Estimates for ideal, clean interfaces

| Compound | Theory | Remark | Work of separation [J m⁻²] |
|---|---|---|---|
| TiSi<sub>2</sub>(021) (Cmcm)/HoAs(100) stack | estimated r²SCAN+rVV10 | - | 1.32 |
| anti-rutile-structured Ti<sub>2</sub>N(110) covered by Ni(111) | estimated r²SCAN+rVV10 | this method has passed no lab check, and failed one on pairs that react | 3.87 |
| β-MoTe<sub>2</sub>(001)/CaAgP(10-10) stack | estimated r²SCAN+rVV10 | this method failed a lab check: work of separation | 0.75 |
| TiGe<sub>2</sub>(111)/NiSb<sub>2</sub>(110) stack | estimated r²SCAN+rVV10 | - | 1.97 |
| DyH<sub>2</sub>(111)/TaNi<sub>3</sub>(001) stack | estimated r²SCAN+rVV10 | - | 2.8 |
| I4/mmm Pt2Si(100) on C2/c Li3TaO4(001) | estimated r²SCAN+rVV10 | this method failed a lab check: work of separation | 0.91 |
| Bi<sub>2</sub>S<sub>3</sub>(100)/K<sub>2</sub>HgO<sub>2</sub>(001) stack | estimated r²SCAN+rVV10 | - | 0.25 |
| Rb<sub>2</sub>Te(111)/BaF<sub>2</sub>(111) stack | estimated r²SCAN+rVV10 | - | 0.17 |
| PrH<sub>2</sub>(110)/perovskite CaSnO<sub>3</sub>(001) stack | estimated r²SCAN+rVV10 | this method failed a lab check: work of separation | 2.32 |
| LuRh<sub>2</sub>(111)/SrZn<sub>2</sub>P<sub>2</sub>(0001) stack | estimated r²SCAN+rVV10 | this method failed a lab check: work of separation | 2.29 |
| NiF<sub>2</sub>(101)/GeS(100) stack | estimated r²SCAN+rVV10 | - | 0.39 |
| MoB<sub>2</sub>(01-12)/MnIr(110) stack | estimated r²SCAN+rVV10 | - | 4.08 |